These calculated values have been blurred a little, so none is exact

crystal	symmetry	system	functional	remark	result
Hf0.5Zr0.5O2 in hafnia's polar orthorhombic form, with Hf and Zr in alternate (001) planes	-	nearest-neighbour pair of substitutional Y on the Zr site and Y on the Zr sublattice	approximate HSE06	-	binding energy (attraction positive) for Y_Zr(-1) + Y_Zr(-1) → Y_Zr–Y_Zr(-2) -0.11 eV
InP	-	La(i) in charge state +3, zinc-blende	approximate r2SCAN	-	rate-limiting migration barrier (in all three dimensions) 0.99 eV
MgO	Fm-3m	B_Mg-B_Mg pair	approximate HSE06	-	binding energy (positive if they attract) (between neutral defects) 4.85 eV
zinc-blende CdTe	-	single Ga atom replacing Cd in the first coordination shell of a single Ga atom replacing Cd	approximate HSE06	-	+2/0 level, VBM-referenced 1 eV
zinc-blende GaAs	F-43m	Ga monovacancy as a nearest neighbour of substitutional Si on the Ga site	approximate HSE06	v_Ga can rearrange into a lower defect	Fermi-level-dependent binding energy at mid-gap 1.13 eV
bcc molybdenum	-	diffusion of Mo-site vanadium via Mo vacancies	approximate DFT (r2SCAN)	-	migration barrier for 3D percolation 1.11 eV
monoclinic Ga2O3	-	single Zn atom replacing Ga directly beside substitutional Hf on the Ga site	approximate HSE06	-	binding energy for E_F pinned at mid-gap 0.57 eV
m-HfO2	-	Sr on Hf's site next to W on Hf's site	approximate HSE06	-	(-2/-3) level measured from the valence band maximum 5.29 eV